Estimates from a network trained on simulations for real and hypothetical materials (not calculations).

ML-r²SCAN with HSE06's shift run on amorphous In–Ge–Te–Se (12 at.% In, 31 at.% Ge, 5 at.% Te and 52 at.% Se) (remark: a learned potential made the glass; this method failed a lab check) finished: estimated E_g (Tauc) = 1.06 eV
ML-r²SCAN with HSE06's shift run on amorphous ZrYOx (Zr:Y = 62:38) (remark: a learned potential made the glass; this method failed a lab check) finished: estimated E_g (Tauc) = 5.20 eV
ML-r²SCAN with HSE06's shift run on amorphous Te57Ta43 oxide (remark: a learned potential made the glass; this method failed a lab check) finished: estimated E_g (Tauc) = 3.84 eV
ML-r²SCAN with HSE06's shift run on amorphous W-La-O-N (cation ratio W:La = 63:37, N/(N+O) = 0.5) (remark: a learned potential made the glass; this method failed a lab check) finished: estimated E_g (Tauc) = 3.21 eV
ML-r²SCAN with HSE06's shift run on amorphous W–As–Se (47 at.% W, 2 at.% As and 51 at.% Se) (remark: a learned potential made the glass; this method failed a lab check) finished: estimated E_g (Tauc) = 2.05 eV
ML-r²SCAN with HSE06's shift run on amorphous SrTaOx (Sr:Ta = 57:43) (remark: a learned potential made the glass; this method failed a lab check) finished: estimated E_g (Tauc) = 5.22 eV
ML-r²SCAN with HSE06's shift run on amorphous Ta-Y-O-N (cation ratio Ta:Y = 85:15, N/(N+O) = 0.38) (remark: a learned potential made the glass; this method failed a lab check) finished: estimated E_g (Tauc) = 3.37 eV
ML-r²SCAN with HSE06's shift run on amorphous SiBYOx (Si:B:Y = 38:35:27) (remark: a learned potential made the glass; this method failed a lab check) finished: estimated E_g (Tauc) = 6.66 eV
ML-r²SCAN with HSE06's shift run on amorphous As–P–Te (45 at.% As, 12 at.% P and 43 at.% Te) (remark: a learned potential made the glass; this method failed a lab check) finished: estimated E_g (Tauc) = 0.63 eV
ML-r²SCAN with HSE06's shift run on amorphous Si84Ca16 oxynitride with 62% N (remark: a learned potential made the glass; this method failed a lab check) finished: estimated E_g (Tauc) = 4.93 eV
ML-r²SCAN with HSE06's shift run on amorphous Sc52Zr29Al19 oxynitride with 31% N (remark: a learned potential made the glass; this method failed a lab check) finished: estimated E_g (Tauc) = 3.66 eV
ML-r²SCAN with HSE06's shift run on amorphous Hf-Y-O-N (cation ratio Hf:Y = 50:50, N/(N+O) = 0.5) (remark: a learned potential made the glass; this method failed a lab check) finished: estimated E_g (Tauc) = 3.22 eV
ML-r²SCAN with HSE06's shift run on amorphous HfTaOx (Hf:Ta = 63:37) (remark: a learned potential made the glass; this method failed a lab check) finished: estimated E_g (Tauc) = 4.90 eV
ML-r²SCAN with HSE06's shift run on amorphous Ga–As–Te–Se (11 at.% Ga, 27 at.% As, 14 at.% Te and 48 at.% Se) (remark: a learned potential made the glass; this method failed a lab check) finished: estimated E_g (Tauc) = 1.18 eV
ML-r²SCAN with HSE06's shift run on amorphous Ta81Ti14Ge5 oxide (remark: a learned potential made the glass; this method failed a lab check) finished: estimated E_g (Tauc) = 4.51 eV
ML-r²SCAN with HSE06's shift run on amorphous Hf61Mg39 oxide (remark: a learned potential made the glass; this method failed a lab check) finished: estimated E_g (Tauc) = 5.59 eV